Machine-learning estimates (not first-principles results):

crystal	space group	case	theory	remark	electron affinity [eV]
Cd2HgB3Sb3Se3	P-4	(111) surface, from the bulk band edges	ML-HSE06	-	4.12
Dy2TiH12C7O11	C2/c	(001) surface, from the bulk band edges	ML-HSE06	4f levels left out	2.83
MgMn9Mo5W2O30	P-1	(01-1) surface, from the bulk band edges	ML-HSE06	-	4.08
Cd3Se2O	Cc	(201) surface, from the bulk band edges	ML-HSE06	-	5.21
Aurivillius-phase Bi2W2O9	Pbcn	(100) surface, from the bulk band edges	ML-r2SCAN	-	5.37
C8H24F6N7NiNb	P-1	(010) surface, from the bulk band edges	ML-r2SCAN+rVV10	-	2.33
Ta2SiO5	Fddd	(001) surface, from the bulk band edges	ML-r2SCAN+U	-	3.91
HgGa4As4S	R3m	(11-20) surface, from the bulk band edges	ML-r2SCAN+rVV10	-	4.49
CsLaF4	Pnma	(100) surface, from the bulk band edges	ML-HSE06	-	-0.31
Ca4MnO5	C2/m	(101) surface, from the bulk band edges	ML-HSE06	-	-0.17
Ge2Se5	Cc	(001) surface, from the bulk band edges	ML-HSE06	-	3.93
Pb4O5	Cmcm	(010) surface, from the bulk band edges	ML-HSE06	-	3.26